Estimated by a model fitted to DFT

surrogate r²SCAN+rVV10 predicts that Fm3̄m Rh(111) with an Im3̄m Mo(100) overlayer has a W_sep of 5.29 J m-2.
surrogate r²SCAN+rVV10 predicts that Pm3̄m YbIn(110) with a Fm3̄m HfN(100) overlayer has a W_sep of 1.97 J m-2.
surrogate r²SCAN+rVV10 predicts that Ir(111) on V-ended V3Si(111) (A15 structure) (remark: this method has passed no lab check, and failed one on pairs that react) has a W_sep of 5.44 J m-2.
surrogate r²SCAN+rVV10 predicts that P2₁/m Nb₂Se₃(101̄) with an Im3̄m Ta(110) overlayer has a W_sep of 2.2 J m-2.
surrogate r²SCAN+rVV10 predicts that R3̄ CaSnO₃(011̄2) with a Pm3̄m CsCl(110) overlayer has a W_sep of 0.61 J m-2.
surrogate r²SCAN+rVV10 predicts that F4̄3m CdTe(110) with a P4̄m2 InGaSb₂(001) [zincblende (100)] overlayer has a W_sep of 0.5 J m-2.
surrogate r²SCAN+rVV10 predicts that I4̄2d CuInTe₂(001) with a Fm3̄m LaTe(100) overlayer (remark: this method failed a lab check: work of separation) has a W_sep of 1.22 J m-2.
surrogate r²SCAN+rVV10 predicts that P4/mmm MnGa(001) with a Cmc2₁ WP₂(010) overlayer has a W_sep of 3.27 J m-2.